Surrogate-model predictions

estimated r²SCAN+rVV10 predicts that hexagonal Cr₂AlC (0001)/trigonal MgI₂ (0001) (remark: this method failed a lab check: work of separation) has a work of separation (WoS) of 0.23 J/m^2.
estimated r²SCAN+rVV10 predicts that half-Heusler VFeSb (110)/rhombohedral BaTiO₃ (11-20) has a work of separation (WoS) of 1.98 J/m^2.
estimated r²SCAN+rVV10 gives hexagonal BaAg₅ (10-10)/orthorhombic PbO (100) (remark: this method failed a lab check: work of separation) a work of separation (WoS) of 0.56 J/m^2.
estimated r²SCAN+rVV10 gives α-Ti₃SiC₂ (0001)/cubic TiN (100) a work of separation (WoS) of 2.99 J/m^2.
estimated r²SCAN+rVV10 predicts that rhombohedral CrI₃ (0001)/trigonal CaMg₂N₂ (0001) has a work of separation (WoS) of 0.41 J/m^2.
estimated r²SCAN+rVV10 predicts that antifluorite Rh₂P (110)/cubic LaS (100) has a work of separation (WoS) of 2.06 J/m^2.
estimated r²SCAN+rVV10 gives hexagonal LaCu₂ (0001)/trigonal Tm₂O₂S (0001) (remark: this method failed a lab check: work of separation) a work of separation (WoS) of 1.83 J/m^2.
estimated r²SCAN+rVV10 gives cubic Si (111)/orthorhombic MgTi₂O₅ (001) a work of separation (WoS) of 1.7 J/m^2.
estimated r²SCAN+rVV10 predicts that hcp Os (10-11)/rhombohedral NaErS₂ (0001) (remark: this method failed a lab check: work of separation) has a work of separation (WoS) of 0.65 J/m^2.
estimated r²SCAN+rVV10 gives fcc Rh (100)/tetragonal CrO₂ (110) a work of separation (WoS) of 2.31 J/m^2.
estimated r²SCAN+rVV10 predicts that tetragonal HfO₂ (001)/cubic GeTe (110) has a work of separation (WoS) of 0.36 J/m^2.
estimated r²SCAN+rVV10 gives hcp Er (0001)/bcc W (110) a work of separation (WoS) of 3.72 J/m^2.